Estimated by a model fitted to DFT

Within surrogate r2SCAN+rVV10, a Ni (110) (Fm-3m)/Nb5Si3 (110) (I4/mcm) stack is found to have an interfacial work of separation of 4.47 J m-2.